Surrogate-model predictions

zinc-blende ZnSe, complex of an empty Se lattice site and the Y-on-Zn substitution at nearest-neighbour separation; ML-estimated HSE06 (remark: shallow levels aren't counted); ε(+1/-1) above the valence band maximum 1.88 eV